Predictions of a model fitted to DFT (not first-principles results)

Calculations on Cl35 Cs10 Cu4 Hg6 Li2 Tl3 [I4/mmm] with ML-r2SCAN+rVV10 yield an effective mass of electrons of 1.27 m_e.
Calculations on gold(001) on a BaO-ended cubic perovskite-structured barium titanate (001) substrate with ML-r2SCAN+rVV10 (remark: this method failed a lab check) yield a work of separation W_sep of 0.71 J/m^2.
Calculations on amorphous Ga₄₈N₄₅Hf₇ with ML-r2SCAN meta-GGA (remark: a learned potential made the glass) yield a formation energy of -0.73 eV atom⁻¹.
Calculations on a gallium antimonide channel with an a-Sc₀.₅Ge₀.₅O₁.₅N₀.₁₇ dielectric with ML-r2SCAN with hybrid band edges (remark: a learned potential made the glass; this method failed a lab check) yield a conduction band offset ΔEc (positive if lower in GaSb) of 1.58 eV.
With ML-r2SCAN meta-GGA, we obtain for amorphous Si66Ti34 oxide (remark: a learned potential made the glass) a formation energy of -2.94 eV atom⁻¹.
Calculations on an Al1 Ba2 Si4(134) slab [Cm] with an ML model of the study of adsorption in HSE06+D4 (starting from r2SCAN's structures) yield an energy of adsorption of oxygen from D4-corrected HSE06 of -1.96 eV.
With ML-r2SCAN meta-GGA, we obtain for Ir2 V1 Zn2 [Cmmm] an E_f of -0.38 eV atom⁻¹.
With ML-r2SCAN+rVV10, we obtain for C₄₀H₂₈N₂VO₆ [P1̄] an effective mass of electrons of 7.8 m_e.
With ML-r2SCAN+rVV10 with HSE06 band edges, we obtain for single-layer zirconium nitride chloride contacted by cobalt disilicide (110) (remark: this method failed a lab check) a barrier height ΦBn of 0.34 eV.
With ML-r2SCAN+rVV10 with HSE06 band edges, we obtain for a nitrogen substitutional on sulfur in hafnium disulphide (HfS₂) [P6₃/mmc] (remark: further charges may be stable) an E(-/0) - E_VBM of 0.08 eV.
With ML-r2SCAN meta-GGA, we obtain for C4 Hf3 Mo1 [Cmmm] a bulk modulus of 273 GPa.
Calculations on antisite aluminum on the arsenic sublattice in Al1 As2 Cs3 [P1̄] with ML-r2SCAN+rVV10 with HSE06 band edges (remark: further charges may be stable) yield an E(-/0) - E_VBM of 0.70 eV.
With ML-r2SCAN meta-GGA, we obtain for BaSr2CrSi6N12 [Pmn21] a bulk modulus of 157 GPa.
Calculations on Y4ZnGa3 [P4/mmm] with ML-r2SCAN meta-GGA yield a predicted band-gap energy of 0.00 eV.
Calculations on a Ge1 N1(0001) slab [R3̄] (from the bulk band edges) with ML-r2SCAN meta-GGA yield an ionization energy of 5.36 eV.
With ML-r2SCAN meta-GGA, we obtain for amorphous Te₀.₈₇Al₀.₁₃O₁.₄₃₁N₀.₃₃₆ (remark: a learned potential made the glass) a formation energy of -1.42 eV atom⁻¹.
Calculations on gold(111) on a monazite-structured lanthanum phosphate (001) substrate with ML-r2SCAN+rVV10 (remark: this method failed a lab check) yield a work of separation W_sep of 0.55 J/m^2.
Calculations on C₆H₉O₉V₃ [Pm] with ML-HSE06 hybrid DFT yield a predicted band-gap energy of 2.98 eV.
Calculations on monolayer ZrNCl on Ag(111) with ML-r2SCAN+rVV10 yield an unrelaxed interfacial cleavage energy of 0.42 J/m^2.
Calculations on the Ti₃Ga–cadmium selenide (0001) interface with ML-r2SCAN meta-GGA yield an interfacial energy of -0.34 J/m^2.
With ML-HSE06 hybrid DFT, we obtain for Bi2 Mg1 O6 Ru1 [P2₁/c] a predicted band-gap energy of 1.69 eV.
Calculations on B1 Ba1 N1 O1 [Pbcm] with ML-HSE06 hybrid DFT yield an ε_inf of 3.51.
Calculations on V8Zn5Ni15Pt6Rh2 [P-1] with ML-r2SCAN meta-GGA yield a predicted band-gap energy of 0.00 eV.
With ML-r2SCAN meta-GGA, we obtain for amorphous B₀.₅₈Al₀.₄₂O₁.₀₁₈N₀.₃₂₁ (remark: a learned potential made the glass) a static relative permittivity of 6.20.
With ML-r2SCAN meta-GGA, we obtain for SiO₂/HfO₂ (amorphous, oxide dipole layer with Be/In = 50/50) (remark: a learned potential made the glass; this method failed a lab check; the HfO2 is largely crystalline) a threshold voltage shift ΔVth of -0.038 V.
With ML-HSE06 + SOC, we obtain for Si0.8125Ge0.1875/Ge on Si0.5625Ge0.4375(001) (remark: this method failed a lab check) a conduction band offset ΔEc (positive if lower in Si₀.₈₁₂₅Ge₀.₁₈₇₅) of 0.51 eV.
With ML-HSEsol, we obtain for SbPd8Mg4Ge4Te15 [Cm] a predicted band-gap energy of 0.00 eV.
Calculations on the Br impurity in Ir at T = 450 K with ML-r2SCAN meta-GGA yield a free energy of solute segregation to grain boundaries of -1.85 eV.
Calculations on interstitial Li in CdS [F-43m] with an ML model of the study of a defect (r2SCAN, against HSE06's band edges) (remark: further charges may be stable) yield an E_f(defect) at EF = (EV + EC)/2 for the most favorable chemical potentials of -0.40 eV.
With ML-r2SCAN+rVV10 with HSE06 band edges, we obtain for SiC₂N₄(110) (Pn3̄m) on tin disulfide (0001) (P3̄m1) a valence band offset ΔEv (positive if lower in SnS₂) of -0.72 eV.
With ML-r2SCAN+U+rVV10, we obtain for Cr1 H2 O2 [P3̄m1] (remark: without LO-TO splitting) an ω_max(Γ) of 3315 cm^-1.
With ML-r2SCAN meta-GGA, we obtain for Ge1 Hf2 O8 Si1 [I4̄m2] a mh* of 2.87 m_e.